crystal; space group; system; method; remark; result
C17H12F4O; P-1; -; ML-r2SCAN + spin-orbit coupling; -; linear spin-splitting coefficient for holes 0.0000 eV Å
bismuth orthotantalate (BiTaO4); Cmc21; -; ML-DFT (r2SCAN); -; estimated fundamental gap including spin–orbit effects 3.01 eV
MnGaPo2; P-3m1; neutral manganese-site vacancy, Mn-rich; ML-DFT (r2SCAN); -; change in net magnetic moment 1.88 μB
PbSi26C27; F-43m; -; ML-r2SCANh; -; magnetic moment 0.000 Bohr magnetons per atom
ScBiS3; R3m; -; ML-r2SCAN+rVV10; -; estimated volume deformation potential of the minimum direct band gap 3.19 eV
Sr3In2WO9; Pc; -; ML-DFT (r2SCAN); -; average energy of the polar longitudinal-optic modes 61.2 meV
La(001) on BN(0001) (layered boron nitride structure); -; -; ML-r2SCAN+rVV10; this method failed a lab check; Wad (capped at 2γ_metal) 0.57 J/m2
Nb2Ir2GaSb; I-42d; -; ML-DFT (r2SCAN); -; maximum longitudinal piezoelectric stress coefficient 0.62 C/m2
C8H16N6S2; C2/c; -; ML-r2SCAN + spin-orbit coupling; -; magnitude of the conduction-band spin splitting 0.0 meV
Be2VCu3F16; P21/c; -; ML-r2SCAN shifted to the HSE06 gap; -; V-number 8.1
Tl(0001)/TiAl-terminated Ti3AlC(111) interface; -; -; ML-r2SCAN+rVV10; this method failed a lab check; Wad (capped at 2γ_metal) 0.93 J/m2
Nb(110)/TaN-terminated ε-TaN-type TaN(11−21) interface; -; -; ML-r2SCAN+rVV10; this method failed a lab check; Wad (capped at 2γ_metal) 3.73 J/m2